Machine-learning estimates, not calculations

1. trigonal Ti$_6$O (0001) grown on tetragonal Hf$_3$Te$_2$ (001): ML-estimated r²SCAN+rVV10 W$_{sep}$ 2.16 J m⁻²
2. hexagonal TaS$_2$ (0001) grown on cubic Fe (110): ML-estimated r²SCAN+rVV10 W$_{sep}$ 2.12 J m⁻²